Surrogate-model predictions

Compound & Case & Functional & Binding energy (positive if they attract) (Fermi level at mid-gap) [eV] \\
\hline
wurtzite GaN & carbon in an interstitial position neighboring substitutional iron on the gallium site (C_i–Fe_Ga) & ML-estimated HSE & 0.82 \\